Estimates from a network trained on simulations for real and hypothetical materials (not simulated directly).

| Formula | Symmetry | Theory | Remark | Result |
|---|---|---|---|---|
| AlAs1−xSbx (x = 0.5625)/In0.1875Al0.75Ga0.0625As0.625Sb0.375 heterojunction, pseudomorphic on InP(001) | - | ML-HSE06+SOC | this method failed a lab check | hole barrier from the first layer into the second layer 0.00 eV |
| Y5SeS5 | C2/m | ML-DFT-r2SCAN | - | formation energy per atom -2.32 eV per atom |
| AgSe2(210) | Pa-3, cubic | ML-r2SCAN+rVV10 | - | workfunction 5.27 eV |
| amorphous As24Sb18Sn10Se48 | - | ML-r2SCAN+rVV10 | a learned potential made the glass | tensile modulus 21.1 GPa |